{"compound": "amorphous Al54Sb33Ta13 oxide", "method": "ML-r²SCAN", "remark": "a learned potential made the glass", "formation energy [eV atom⁻¹]": -2.6}
{"compound": "amorphous Y49Al30Ta14Si7 oxide", "method": "ML-r²SCAN", "remark": "a learned potential made the glass", "formation energy [eV atom⁻¹]": -3.4}
{"compound": "Si-Ta-O-N glass (cation ratio Si:Ta = 85:15, N/(N+O) = 0.12)", "method": "ML-r²SCAN", "remark": "a learned potential made the glass", "formation energy [eV atom⁻¹]": -2.6}
{"compound": "Y-Ge-Sr-O-N glass (cation ratio Y:Ge:Sr = 56:26:18, N/(N+O) = 0.2)", "method": "ML-r²SCAN", "remark": "a learned potential made the glass", "formation energy [eV atom⁻¹]": -2.8}